Machine-learning estimates, not calculations

{"formula": "Pm-3m TmTl(110) on Fm-3m Au(110)", "xc": "ML-r²SCAN+rVV10", "work of separation W_sep [J m⁻²]": 2.86}
{"formula": "cubic Mo₃Ga(110) deposited on monoclinic ZrTe₃(001)", "xc": "ML-r²SCAN+rVV10", "work of separation W_sep [J m⁻²]": 2.41}